Output of a DFT surrogate for possibly hypothetical materials (not first-principles results).

Au₂GaSn₈ (C2/m) by ML-r²SCAN -> predicted electronic band gap 0.00 eV
Sc₃TaCu₂Y₃ (P6̄2m) by ML-r²SCAN -> shear elastic modulus 25.3 GPa